formula & symmetry & functional & remark & top optical phonon [cm⁻¹] \\
\hline
Na9ZrCrI3O7 & P3m1 & ML-r2SCAN & without LO-TO splitting & 723 \\
TlSb3O8 & P-3 & ML-HSEsol & without LO-TO splitting & 816 \\
Mg3Cd3As4P2 & P-62m & ML-r²SCAN+rVV10 & without LO-TO splitting & 369 \\
molybdenum trioxide & P21/c & ML-r²SCAN+rVV10 & without LO-TO splitting & 1040 \\
V3Ta2N5 & R-3m & ML-r2SCAN & without LO-TO splitting & 644 \\
InOsO4 & P2/c & ML-r2SCAN & without LO-TO splitting & 779 \\
CdBO2(OH) & P21/c & ML-HSE06 & without LO-TO splitting & 3278 \\
Li2AcPO & Cmcm & ML-HSE06 & without LO-TO splitting & 548 \\
ordered Ta0.5Nb0.5Se2 & P-6m2 & ML-r2SCAN & without LO-TO splitting & 294 \\
In4Ta4MoSe10 & P-3m1 & ML-r2SCAN & without LO-TO splitting & 278 \\
Na2PbP2O7 & P-1 & ML-r2SCAN & without LO-TO splitting & 1168 \\
In6Sb2RuO18 & P-6 & ML-r2SCAN & without LO-TO splitting & 768 \\